Surrogate-model predictions for possibly hypothetical materials

Ir2PtCaB2 (#156); ML-DFT-r2SCAN; λ_dip (reflectance) 546 nm
La2ZrPt (P21/m); ML-DFT-r2SCAN; σ_abs/V for a small spherical nanoparticle in water at λ = 400–700 nm 18 μm²/μm³